Learned estimates of DFT results (not simulated directly):

Task: estimate the ML-DFT-r2SCAN result for orthorhombic calcium indium phosphide (Ca3InP3) in Cmce.
Answer: hole mass 0.73 m_e

Q: What does ML-r2SCAN+rVV10 give for K6Rb9As5S20 in Pnma?
A: The hole mass is 8.6 m_e.

Task: estimate the ML-DFT-r2SCAN result for orthorhombic BF3 in Pnma.
Answer: hole mass 12.7 m_e

Task: estimate the ML-DFT-r2SCAN result for monoclinic RbGaPH in P21/c.
Answer: hole mass 1.39 m_e

Q: What does ML-DFT-r2SCAN give for triclinic calcium gold technetium oxide (CaAuTcO6) in P1?
A: The hole mass is 6.8 m_e.

Q: What does ML-r2SCAN+U give for monoclinic Cs2Mo3O(PO4)(P2O7)2 in P21/m?
A: The hole mass is 8.5 m_e.

Q: What does ML-DFT-r2SCAN give for rhombohedral cesium lithium gold bromide (Cs2LiAu3Br12) in R-3?
A: The hole mass is 5.2 m_e.

Q: What does ML-DFT-r2SCAN give for FeGa2Te4 in I-4?
A: The hole mass is 2.48 m_e.